formula; functional; remark; estimated Tauc-plot optical bandgap [eV]
a-As31Sb13Ga25Te31; ML-r²SCAN with HSE06's shift; "a learned potential made the glass; this method failed a lab check"; 0.69
amorphous 49.3Ta2O5–50.7SrO (mol%); ML-r²SCAN with HSE06's shift; "a learned potential made the glass; this method failed a lab check"; 4.96
amorphous In32Zn25Sn23W20 oxide; ML-r²SCAN with HSE06's shift; "a learned potential made the glass; this method failed a lab check"; 3.31
a-Ge34Sb9Te57; ML-r²SCAN with HSE06's shift; "a learned potential made the glass; this method failed a lab check"; 0.44
amorphous 89.5TiO2–5.3Nb2O5–5.3PbO (mol%); ML-r²SCAN with HSE06's shift; "a learned potential made the glass; this method failed a lab check"; 3.92
a-Sb30P8Se62; ML-r²SCAN with HSE06's shift; "a learned potential made the glass; this method failed a lab check"; 1.40
a-Sb3Te49Ge48; ML-r²SCAN with HSE06's shift; "a learned potential made the glass; this method failed a lab check"; 0.33
a-Si12S61Te27; ML-r²SCAN with HSE06's shift; "a learned potential made the glass; this method failed a lab check"; 1.07
amorphous 69.5Al2O3–18.6SiO2–11.9CaO (mol%); ML-r²SCAN with HSE06's shift; "a learned potential made the glass; this method failed a lab check"; 5.73
a-S7P47Te46; ML-r²SCAN with HSE06's shift; "a learned potential made the glass; this method failed a lab check"; 0.64
amorphous 81.7TiO2–18.3Ta2O5 (mol%); ML-r²SCAN with HSE06's shift; "a learned potential made the glass; this method failed a lab check"; 4.13
a-Hf0.7Al0.16Sc0.14O1.415N0.29; ML-r²SCAN with HSE06's shift; "a learned potential made the glass; this method failed a lab check"; 4.13
a-Ge6Te58Se36; ML-r²SCAN with HSE06's shift; "a learned potential made the glass; this method failed a lab check"; 0.70
amorphous 62Al2O3–38Nb2O5 (mol%); ML-r²SCAN with HSE06's shift; "a learned potential made the glass; this method failed a lab check"; 4.38
amorphous 83SiO2–13.5Al2O3–3.5La2O3 (mol%); ML-r²SCAN with HSE06's shift; "a learned potential made the glass; this method failed a lab check"; 6.74
amorphous 79.5HfO2–20.5Nb2O5 (mol%); ML-r²SCAN with HSE06's shift; "a learned potential made the glass; this method failed a lab check"; 4.34